Estimates, from a fitted model

# ML-estimated elastic stiffness c_44 [gigapascals]; ML-estimated formation enthalpy [eV per atom]; ML-estimated thermal conductivity κ [W/mK]; ML-estimated highest phonon frequency [cm^-1]
V0.74Ni0.26: 80 -0.15 11.2 329
NiHg₄: 18 -0.01 20.6 195
Cs₉SmSc₃Cl₂₁: 6.5 -2.45 0.62 320
LuNi₄Ag: 71 -0.29 31.4 305
Pr₀.₂₅La₀.₇₅: 17 -0.06 9.9 122
Tb₂₁Cr₈C₁₂N₇: 68 -0.83 2.98 688
CsRb₀.₉₄Na₀.₀₆Cl₂ (space group Fm3̄m): 4.7 -2.25 0.82 148
SiCoPt: 90 -0.55 5.1 417
FeGeCu₂: 75 -0.01 17.7 256
Sr₀.₄Ba₀.₆Sn₅: 18 -0.36 8.0 143
TiRe₂: 110 -0.32 20.8 301
BaF₃Tl: 12 -3.13 1.03 338
Ni₅₄Yb₂₃Al₂₃ (space group Fm3̄m): 56 -0.52 21.1 312
Sm₄ZrGeTe₂O₈: 48 -3.07 1.40 707
La₀.₄₁Ho₀.₅₉ (space group R3̄m): 19 -0.07 8.9 133
Na₄HoCl₇: 11 -2.29 1.09 269